Properties predicted by machine learning for real and hypothetical materials:

AgMgPO4 in Pbca, (001) surface, from the bulk band edges by ML-HSE06 -> ionization energy 7.24 eV
ScSeBr(100) in Pmmn, from the bulk band edges by ML-r2SCAN -> ionization energy 6.37 eV
Ra3Al3N5(112) in C2/c, from the bulk band edges by ML-r2SCAN -> ionization energy 2.08 eV
Ag2ZrTe2Se(11-2) in Pm, from the bulk band edges by ML-r2SCAN -> ionization energy 5.07 eV
MgFeInO4(112) in Imma, from the bulk band edges by ML-r2SCAN+U -> ionization energy 6.24 eV
magnesium boron nitride(211) in P4/mmm, from the bulk band edges by ML-HSE06 -> ionization energy 3.63 eV
LaCuO2(10-10) in P63/mmc, from the bulk band edges by ML-HSE06 -> ionization energy 5.51 eV
NiW2O7(001) in Pnma, from the bulk band edges by ML-r2SCAN+U -> ionization energy 8.29 eV
Ca4GeS5 in I4, (130) surface, from the bulk band edges by ML-r2SCAN+rVV10 -> ionization energy 4.72 eV
potassium orthovanadate(110) in P213, from the bulk band edges by ML-HSE06 -> ionization energy 6.19 eV
calcium fluoride(010) in Pbca, from the bulk band edges by ML-HSE06 -> ionization energy 9.64 eV
BiIn2S4(100) in P4/nnc, from the bulk band edges by ML-r2SCAN+rVV10 -> ionization energy 6.65 eV
Tm2CdO2Cl4(01-12) in P-3m1, from the bulk band edges by ML-r2SCAN (remark: 4f levels left out) -> ionization energy 7.43 eV
BaAu3GaS4(010) in Pc, from the bulk band edges by ML-HSE06 -> ionization energy 5.90 eV
NbVO5(100) in P4/n, from the bulk band edges by ML-HSE06 -> ionization energy 9.19 eV
CaCdSiS4(100) in Ama2, from the bulk band edges by ML-HSE06 -> ionization energy 6.57 eV
NaTi2N3(010) in Cmc21, from the bulk band edges by ML-r2SCAN -> ionization energy 4.11 eV
CsLuMgSe3(130) in Cmcm, from the bulk band edges by ML-HSE06 -> ionization energy 5.27 eV
C7H3NaN2O6(001) in P21/c, from the bulk band edges by ML-HSE06 -> ionization energy 7.25 eV
WSnO5(10-1) in C2/c, from the bulk band edges by ML-HSE06 -> ionization energy 9.14 eV
AgYO2(001) in I41/amd, from the bulk band edges by ML-r2SCAN -> ionization energy 4.60 eV
RbSbClF3(001) in P-1, from the bulk band edges by ML-HSE06 -> ionization energy 7.27 eV
Rb3VSe4(110) in I-43m, from the bulk band edges by ML-HSE06 -> ionization energy 4.62 eV
silver tungsten sulfide(001) in I-42m, from the bulk band edges by ML-HSE06 -> ionization energy 6.20 eV
Si5Se6S4(110) in I-4, from the bulk band edges by ML-r2SCAN -> ionization energy 6.49 eV
AlNb3O9 in C2/c, (100) surface, from the bulk band edges by ML-HSE06 -> ionization energy 9.24 eV
Cu2CaSiS4(110) in Pmn21, from the bulk band edges by ML-HSE06 -> ionization energy 5.31 eV
FeP5O15 in P21/m, (100) surface, from the bulk band edges by ML-HSE06 -> ionization energy 10.09 eV
CuZr2N3(201) in P21/m, from the bulk band edges by ML-r2SCAN -> ionization energy 4.46 eV
Na4MnO4(001) in P-1, from the bulk band edges by ML-r2SCAN -> ionization energy 2.67 eV
ZnGa4P4S(11-20) in R3m, from the bulk band edges by ML-HSE06 -> ionization energy 5.74 eV
Cu2Pd3O5(041) in Pbam, from the bulk band edges by ML-HSE06 -> ionization energy 6.16 eV